Predictions of a model fitted to DFT (not first-principles results)

Formula & Symmetry & Case & Method & Remark & Result \\
\hline
Cr$_{5}$Bi$_{5}$Te$_{6}$Se$_{4}$ & Pnnm, orthorhombic & - & ML-HSE06 & - & estimated band gap 0.05 eV \\
NbPt$_{2}$Zn & I4/mmm, tetragonal & - & ML-r²SCAN & - & bulk modulus 230 GPa \\
Zr$_{5}$Si$_{3}$ contact to GaN(0001) & - & - & ML-r²SCAN & - & interface energy 0.42 J/m² \\
BaB$_{2}$O$_{4}$(11$\bar{2}$0) with a Li$_{2}$S(110) overlayer & - & - & ML-r2SCAN+rVV10 & this method failed a lab check & work of separation 0.87 J/m² \\
K$_{3}$La$_{3}$Si$_{3}$Te$_{4}$S$_{8}$ & P2$_{1}$/c, monoclinic & - & ML-r2SCAN+rVV10 & - & energy of formation -1.48 eV per atom \\
PWBiO$_{6}$ & P$\bar{3}$1c, trigonal & - & ML-r2SCAN+U & without LO-TO splitting & top optical phonon 918 cm⁻¹ \\
Mg(0001)/monolayer HfSe$_{2}$ contact & - & - & ML-r2SCAN+rVV10 with HSE06 band edges & this method failed a lab check & electron barrier 0.19 eV \\
La$_{2}$Nb$_{5}$In$_{6}$Pd$_{4}$ & R$\bar{3}$m, rhombohedral & - & ML-r²SCAN & - & resistivity at 300 K 120 μΩ cm \\
C4H5AgN4O3 & #4 & - & ML-r2SCAN+rVV10 & - & hole mass 5.8 m_e \\
monolayer PtSe2 on In(101) & - & - & ML-r2SCAN+rVV10 & - & unrelaxed work of separation 0.56 J/m² \\
TlPaTiO$_{5}$ & C2/c, monoclinic & - & ML-r²SCAN & - & electronic permittivity 4.40 \\
La$_{2}$O$_{3}$ (lanthanum oxide) & P$\bar{3}$m1, trigonal & Zr at the La position (ZrLa), in the growth that favours it most & ML-r2SCAN with HSE06 band edges & further charges may be stable & formation energy with Fermi level in mid gap -0.44 eV \\
AcSbS3 & P212121 & - & ML-r²SCAN & - & mean lattice thermal conductivity with one isotope of each element at 300 K by the Boltzmann equation in r2SCAN 0.82 W/(m K) \\
face-centered cubic platinum & - & dilute limit of La doping & ML-r²SCAN & - & heat of solution from its element -2.50 eV \\
Se (selenium) & R$\bar{3}$m, rhombohedral & dilute limit of Ru doping & ML-r2SCAN+rVV10 & - & heat of solution from its element -0.24 eV \\
amorphous La$_{0.7}$Si$_{0.3}$O$_{1.65}$ on a monolayer WSe$_{2}$ substrate & - & - & ML-r2SCAN with hybrid band edges & a learned potential made the glass; this method failed a lab check & electron barrier 2.95 eV \\
amorphous Se$_{0.74}$Ta$_{0.15}$S$_{0.11}$ & - & - & ML-r2SCAN+rVV10 & a learned potential made the glass & density 4.82 g/cm³ \\
TiGe$_{4}$ & Pnnm, orthorhombic & - & ML-r²SCAN & - & resistivity at 300 K 39.2 μΩ cm \\
SrIrSi & P4/nmm & - & ML-r²SCAN & - & bulk modulus 46.5 GPa \\
Nb(110) deposited on La$_{2}$SiO$_{5}$(100) (X1 oxyorthosilicate structure) & - & - & ML-r2SCAN+rVV10 with HSE06 band edges & - & electron barrier 1.80 eV \\
amorphous SiO2/HfO2 with an oxide layer of 75% Mo and 25% Dy & - & - & ML-r²SCAN & a learned potential made the glass; this method failed a lab check; the HfO2 is largely crystalline & threshold shift -0.240 V \\
VRh$_{4}$Zn$_{3}$ & Pmmm, orthorhombic & - & ML-r²SCAN & - & estimated band gap 0.00 eV \\
(1 1 4) Sc$_{3}$In$_{2}$Ag$_{12}$Pd$_{8}$ surface & I4/mcm, tetragonal & - & ML-r2SCAN+rVV10 & - & work function 4.47 eV \\
Ge$_{2}$SiAs$_{3}$ & C2/m, monoclinic & C at the As position (CAs) & ML-r2SCAN+rVV10 with HSE06 band edges & further charges may be stable & transition level above valence band (0/-1) 0.08 eV \\
MgGeO3 & R-3 & Cr on Mg's site, in the growth that favours it most & ML-r2SCAN with HSE06 band edges & further charges may be stable & formation energy with Fermi level in mid gap -0.17 eV \\
Cu(C$_{2}$H$_{6}$N$_{2}$Te)(CN) & P$\bar{1}$, triclinic & - & ML-HSE06 & - & estimated band gap 2.98 eV \\
CdP$_{4}$ (cadmium tetraphosphide) & P2$_{1}$/c, monoclinic & at 300 K & ML-r²SCAN & - & isotopically pure lattice thermal conductivity 1.32 W/(m K) \\
amorphous Si67Al22P11 oxide & - & - & ML-r²SCAN & a learned potential made the glass & static dielectric constant 4.26 \\
In0.5Ga0.5As0.1875P0.8125/AlAs on GaAs0.6875P0.3125(001) & - & - & ML-HSE06 + SOC & this method failed a lab check & hole barrier from the first layer into the second 0.22 eV \\
(1 0 $\bar{1}$) P$_{23}$Se$_{2}$S$_{24}$Br$_{23}$ surface & P1, triclinic & - & ML-r2SCAN+rVV10 & - & surface energy 0.17 J/m² \\
Ag$_{10}$Si$_{3}$S$_{11}$ & P$\bar{1}$, triclinic & - & ML-r²SCAN & - & hole mass 2.40 m_e \\
KNa$_{3}$FeCo$_{3}$Pt$_{4}$O$_{16}$ & P$\bar{1}$, triclinic & - & ML-r²SCAN & - & estimated band gap 1.10 eV \\